NiAlGe₂ in I4/mmm / ML-DFT (r2SCAN) / Im ε_inter at ħω = 1 eV: 42